Estimates, from a fitted model

# ML-estimated band gap [electronvolts]; ML-estimated volume modulus [GPa]
In0.14Ga1.86HgSe4 1.91 39.9
Ca4OBr6 [P63mc] 6.13 29.5
Ga6PbS10 2.93 41.8
KSnIBr2 2.23 15.0
Si0.2Te0.8C 1.62 16.0
Na2Hg3Se4 1.47 30.3
C6CoK2LiN6 5.08 23.6
Tl1.7Ag0.3S 1.16 21.5
Cu2GeIn2Se6 1.28 42.9
AlBi6Cu3Se10 0.56 44.6
Hg2N2S3Cl4 2.96 15.6
Ca2V2(SO5)3 2.50 55
Nd1.88Yb0.12S3 [No. 62] 2.49 82
GdKOTe 2.83 45.8
MnCu2SiSe4 2.24 71
TaCu3S0.14Se3.86 2.36 40.0